Surrogate-model predictions

Re(0001)/corundum-structured Ga₂O₃(112̄0) interface | estimated r²SCAN+rVV10 (remark: this method failed a lab check: a work of adhesion's change between two substrates) | interface separation energy: 2.04 J m-2
cubic CuBr(111)A grown on trigonal CaMg₂Bi₂(0001) | estimated r²SCAN+rVV10 | work of separation per unit area: 0.76 J m-2